amorphous (TiO₂)₀.₅₃(ZrO₂)₀.₃₆₅(La₂O₃)₀.₁₀₅ by ML-r2SCAN+rVV10 (remark: a learned potential made the glass) => density 5.01 g/cm³
amorphous Ge₇Te₇₈Se₁₅ (at.%) by ML-r2SCAN+rVV10 (remark: a learned potential made the glass) => density 5.46 g/cm³
amorphous GeO₂–ZrO₂–TiO₂ (77 mol% GeO₂, 12 mol% ZrO₂, 11 mol% TiO₂) by ML-r2SCAN+rVV10 (remark: a learned potential made the glass) => density 3.85 g/cm³
amorphous (Al₂O₃)₀.₄₄₉(TiO₂)₀.₂₆₁(HfO₂)₀.₂₀₃(ZrO₂)₀.₀₈₇ by ML-r2SCAN+rVV10 (remark: a learned potential made the glass) => density 4.62 g/cm³
amorphous As₁₉Te₄₅Se₃₆ (at.%) by ML-r2SCAN+rVV10 (remark: a learned potential made the glass) => density 5.10 g/cm³
amorphous Mn46Pb42Al12 oxynitride with 50% N by ML-r2SCAN+rVV10 (remark: a learned potential made the glass) => density 5.93 g/cm³
amorphous (Al₂O₃)₀.₄₁₈(Y₂O₃)₀.₄(SrO)₀.₁₈₂ by ML-r2SCAN+rVV10 (remark: a learned potential made the glass) => density 4.23 g/cm³
amorphous Ge₅₃Se₄₃S₄ (at.%) by ML-r2SCAN+rVV10 (remark: a learned potential made the glass) => density 4.73 g/cm³
amorphous Ta₂₈Te₄₃Se₂₉ (at.%) by ML-r2SCAN+rVV10 (remark: a learned potential made the glass) => density 6.97 g/cm³
amorphous Si42Pd40La14Hf4 oxide by ML-r2SCAN+rVV10 (remark: a learned potential made the glass) => density 4.67 g/cm³
amorphous In₁₇Se₇₄S₉ (at.%) by ML-r2SCAN+rVV10 (remark: a learned potential made the glass) => density 4.64 g/cm³
amorphous Zr₀.₄₅La₀.₄₄Si₀.₁₁O₀.₉₃N₀.₅₇ by ML-r2SCAN+rVV10 (remark: a learned potential made the glass) => density 5.66 g/cm³
amorphous Zn56Al21Mn14Ti9 oxide by ML-r2SCAN+rVV10 (remark: a learned potential made the glass) => density 4.76 g/cm³
amorphous Si₀.₅₇Al₀.₂₇Hf₀.₁₆O₁.₀₃N₀.₅₆ by ML-r2SCAN+rVV10 (remark: a learned potential made the glass) => density 4.05 g/cm³
amorphous Ti82Co18 oxide by ML-r2SCAN+rVV10 (remark: a learned potential made the glass) => density 4.13 g/cm³
amorphous Fe₅₃W₁₂Si₃₅ (at.%) by ML-r2SCAN (remark: a learned potential made the glass) => density 8.27 g/cm³
amorphous Hf78La17Si5 oxynitride with 41% N by ML-r2SCAN+rVV10 (remark: a learned potential made the glass) => density 8.92 g/cm³
amorphous K59Ta29Nb12 oxide by ML-r2SCAN+rVV10 (remark: a learned potential made the glass) => density 4.72 g/cm³
amorphous GeO₂–CaO (92 mol% GeO₂, 8 mol% CaO) by ML-r2SCAN+rVV10 (remark: a learned potential made the glass) => density 3.80 g/cm³
amorphous Fe₄₀W₃₆B₂₄ (at.%) by ML-r2SCAN (remark: a learned potential made the glass) => density 12.80 g/cm³
amorphous (SiO₂)₀.₅₇₈(SrO)₀.₃₅₃(Al₂O₃)₀.₀₇ by ML-r2SCAN+rVV10 (remark: a learned potential made the glass) => density 3.22 g/cm³
amorphous Co₈₆Y₆Si₈ (at.%) by ML-r2SCAN (remark: a learned potential made the glass) => density 8.05 g/cm³
amorphous Ga₇₁Sr₂₂B₇ (at.%) by ML-r2SCAN (remark: a learned potential made the glass) => density 4.90 g/cm³
amorphous Zn58Si29Ge13 oxide by ML-r2SCAN+rVV10 (remark: a learned potential made the glass) => density 4.26 g/cm³
amorphous As₂₆Sb₃₂Te₄₂ (at.%) by ML-r2SCAN+rVV10 (remark: a learned potential made the glass) => density 5.73 g/cm³
amorphous W₅₈Co₄₂ (at.%) by ML-r2SCAN (remark: a learned potential made the glass) => density 15.91 g/cm³
amorphous Hf₀.₇₆La₀.₁₄Y₀.₁O₁.₂₈N₀.₄ by ML-r2SCAN+rVV10 (remark: a learned potential made the glass) => density 8.73 g/cm³
amorphous Al₀.₆₇Si₀.₃₃O₁.₁₇N₀.₃₃ by ML-r2SCAN+rVV10 (remark: a learned potential made the glass) => density 2.97 g/cm³
amorphous Y₀.₄Al₀.₃₂Si₀.₂₈O₁.₃₈N₀.₁₇ by ML-r2SCAN+rVV10 (remark: a learned potential made the glass) => density 3.90 g/cm³
amorphous Sn56In23Mg21 oxide by ML-r2SCAN+rVV10 (remark: a learned potential made the glass) => density 6.16 g/cm³
amorphous (HfO₂)₀.₆₀₅(SrO)₀.₃₆₉(La₂O₃)₀.₀₂₆ by ML-r2SCAN+rVV10 (remark: a learned potential made the glass) => density 7.31 g/cm³
amorphous Si93Lu7 oxide by ML-r2SCAN+rVV10 (remark: a learned potential made the glass) => density 2.59 g/cm³